Surrogate-model predictions

Calculations on Fm-3m SrS(100) on F-43m ZrCoBi(110) with ML-predicted r2SCAN+rVV10 yield a W_sep of 0.89 J m⁻².
Calculations on Fm-3m Pd(111) on P63mc CdS(0001)A with ML-predicted r2SCAN+rVV10 (remark: this method failed a lab check: work of separation) yield a W_sep of 1.83 J m⁻².
Calculations on cubic ThRh₃(100) on a rhombohedral RbDyO₂(0001) substrate with ML-predicted r2SCAN+rVV10 (remark: this method failed a lab check: work of separation) yield a W_sep of 0.48 J m⁻².
With ML-predicted r2SCAN+rVV10, we obtain for monoclinic Pd₇Se₂(001) on a cubic YbIn(100) substrate a W_sep of 3.28 J m⁻².
Calculations on W(111) (Im3̄m) on a cubic PdSb₂(111) substrate with ML-predicted r2SCAN+rVV10 yield a W_sep of 4.13 J m⁻².
Calculations on tetragonal MnPd(001) on a tetragonal V₅Si₃(100) substrate with ML-predicted r2SCAN+rVV10 yield a W_sep of 4.1 J m⁻².
Calculations on the interface between Pd(001) and V-terminated V₃Si(111) with ML-predicted r2SCAN+rVV10 (remark: this method has passed no lab check, and failed one on pairs that react) yield a W_sep of 4.68 J m⁻².
With ML-predicted r2SCAN+rVV10, we obtain for cubic PtAl(110) on a tetragonal CuInSe₂(110) substrate (remark: this method failed a lab check: work of separation) a W_sep of 1.39 J m⁻².